ML-r2SCAN+rVV10 gives Cu<sub>2</sub>MnV<sub>3</sub>S<sub>8</sub> (R-3m) an estimated electronic band gap of 0.00 eV.
ML-DFT-r2SCAN gives Cu<sub>8</sub>AuZn<sub>2</sub> (C2/m) an estimated electronic band gap of 0.00 eV.
ML-r2SCAN+U gives MgIn<sub>2</sub>O<sub>4</sub> (Fd-3m) an estimated electronic band gap of 2.71 eV.
ML-r2SCAN+rVV10 gives CaY<sub>2</sub>Te<sub>3</sub> (Immm) an estimated electronic band gap of 0.00 eV.
ML-DFT-r2SCAN predicts that Cs2Li2USe4 (P-1) has an estimated electronic band gap of 0.75 eV.
ML-DFT-r2SCAN gives Hf<sub>3</sub>Sc<sub>4</sub>In<sub>2</sub>Fe<sub>11</sub> (F-43m) an estimated electronic band gap of 0.00 eV.
ML-DFT-r2SCAN predicts that Hf20Ta3VFe16 (P4/mmm) has an estimated electronic band gap of 0.00 eV.
ML-r2SCAN+U+rVV10 gives MnSnCuS<sub>6</sub> (P2<sub>1</sub>/c) an estimated electronic band gap of 0.25 eV.
ML-r2SCAN+rVV10 gives BrCl<sub>2</sub> (P1) an estimated electronic band gap of 2.17 eV.
ML-DFT-r2SCAN gives CsPaAl<sub>2</sub>O<sub>6</sub> (Pmn2<sub>1</sub>) an estimated electronic band gap of 3.54 eV.
ML-DFT-r2SCAN gives Ba<sub>4</sub>LaBi<sub>3</sub>O<sub>12</sub> (Im-3m) an estimated electronic band gap of 0.00 eV.
ML-r2SCAN+rVV10 predicts that BaPtAuSb<sub>2</sub> (P4/nmm) has an estimated electronic band gap of 0.00 eV.
ML-r2SCAN+rVV10 predicts that HoMnTl<sub>3</sub>Ge<sub>2</sub>Te<sub>4</sub>S<sub>3</sub> (P2<sub>1</sub>) (remark: 4f levels left out) has an estimated electronic band gap of 0.99 eV.
ML-DFT-r2SCAN predicts that Nb<sub>2</sub>Pd<sub>3</sub>Al<sub>2</sub> (C2/m) has an estimated electronic band gap of 0.00 eV.
ML-r2SCAN+rVV10 gives C<sub>7</sub>H<sub>4</sub>N<sub>2</sub>O<sub>2</sub>S<sub>2</sub> (P2<sub>1</sub>/c) an estimated electronic band gap of 1.78 eV.
ML-r2SCAN+rVV10 gives Sb(CN<sub>2</sub>)N (C2/m) an estimated electronic band gap of 1.84 eV.
ML-DFT-r2SCAN gives Ca<sub>3</sub>Y<sub>3</sub>Pd<sub>4</sub> (Amm2) an estimated electronic band gap of 0.00 eV.
ML-DFT-r2SCAN gives Ca<sub>2</sub>Ce<sub>3</sub>O<sub>8</sub> (R-3m) an estimated electronic band gap of 2.32 eV.
ML-DFT-r2SCAN predicts that CoNi6Ag2Se6O27 (P-3) has an estimated electronic band gap of 1.04 eV.
ML-DFT-PBEsol predicts that Sr2F3As (Pm) has an estimated electronic band gap of 0.20 eV.
ML-DFT-r2SCAN predicts that MgSc3Ga3Rh (P4/m) has an estimated electronic band gap of 0.00 eV.
ML-DFT-r2SCAN gives Y<sub>3</sub>Zn<sub>3</sub>Zr<sub>8</sub> (Immm) an estimated electronic band gap of 0.00 eV.
ML-r2SCAN+rVV10 predicts that C<sub>14</sub>H<sub>12</sub>CuN<sub>8</sub>S<sub>2</sub> (C2/c) has an estimated electronic band gap of 1.38 eV.
ML-DFT-r2SCAN gives ZnMn<sub>3</sub>(WSe<sub>4</sub>)<sub>6</sub> (R3) an estimated electronic band gap of 0.00 eV.
ML-DFT-r2SCAN predicts that Sc<sub>4</sub>PdAu<sub>2</sub>Ga (R-3m) has an estimated electronic band gap of 0.00 eV.
ML-r2SCAN+rVV10 gives Cs<sub>4</sub>H<sub>2</sub>BrCl (P2/m) an estimated electronic band gap of 3.40 eV.
ML-DFT-r2SCAN gives SrIrGa<sub>2</sub> (R-3m) an estimated electronic band gap of 0.00 eV.
ML-DFT-r2SCAN predicts that LaRuAg<sub>2</sub> (Pnma) has an estimated electronic band gap of 0.00 eV.
ML-DFT-r2SCAN predicts that Nb6RuNi (Pm-3) has an estimated electronic band gap of 0.00 eV.
ML-DFT-r2SCAN predicts that RbAg<sub>5</sub>I<sub>8</sub> (C2/m) has an estimated electronic band gap of 0.00 eV.
ML-DFT-r2SCAN predicts that Pb<sub>3</sub>P<sub>4</sub>O<sub>13</sub> (P-1) has an estimated electronic band gap of 4.72 eV.
ML-r2SCAN+rVV10 predicts that BiS<sub>2</sub> (P2<sub>1</sub>) has an estimated electronic band gap of 1.12 eV.